formula	symmetry	case	functional	remark	result
MgHf2Pd9	F-43m	-	ML-r²SCAN	-	ħω_p 3.7 eV
cubic Lu2O3(100) on tetragonal Nd2O2Te(101)	-	-	ML-r²SCAN+rVV10 with HSE06 band edges	4f levels left out	VBM of the film relative to the substrate -2.7 eV
amorphous Ge26As21Pb53	-	-	ML-r²SCAN+rVV10	a learned potential made the glass	material density 7.6 g cm⁻³
(110) K2NiO2 surface	I4/mmm	-	ML-RPBE	-	adsorption energy of atomic hydrogen at the GGA-RPBE level -0.2 eV
Ra3Ti2O7	Fmm2	neutral Ra vacancy, Ra-rich	ML-r²SCAN	-	E_f 8.1 eV
S3Rh4Si4	I-43m	Rh and Si on each other's sites, charge: 0	ML-r²SCAN	-	total energy change on exchanging the positions of two nearby atoms 3.4 eV
cubic Li(110)/cubic FeS2(100) interface	-	-	ML-r²SCAN+rVV10	this method failed a lab check	work of separation (WoS) 2.0 J m-2
interface of SrSn0.5Ti0.5O3 with KNb0.75Sb0.25O3, pseudomorphic on Ba0.5Sr0.5TiO3(001)	-	-	an ML model of a dielectric-dependent hybrid+SOC	this method failed a lab check	CBM of the second layer relative to the first layer -1.9 eV
Nb8Re2O7	P4/mmm	-	ML-r²SCAN	-	ħω_p 3.6 eV
La3AuSiO7	P6_3	-	ML-r²SCAN	-	mh* 4 m_0
ScAs/Ga2AsSb(001) stack	-	-	ML-r²SCAN	-	interfacial energy σ 1.0 J m-2
a-Al24.1Si16.8O37.8N21.3	-	-	ML-r²SCAN	a learned potential made the glass	E_form -2.3 eV/atom
a-Ge-Y-O (cation ratio Ge:Y = 74:26)	-	-	ML-r²SCAN	a learned potential made the glass	E_form -2.5 eV/atom
a-SiB1.256N0.308 (mass density 2.149 g cm⁻³)	-	-	ML-r²SCAN+rVV10	a learned potential made the glass	elastic modulus 141 GPa
amorphous germanium-antimony-tellurium (35 at.% Ge, 28 at.% Sb and 37 at.% Te)	-	-	ML-r²SCAN+rVV10	a learned potential made the glass	material density 5.7 g cm⁻³
orthorhombic NdBO3(101) on cubic NaF(100)	-	-	ML-r²SCAN+rVV10 with HSE06 band edges	4f levels left out	VBM of the film relative to the substrate 2.5 eV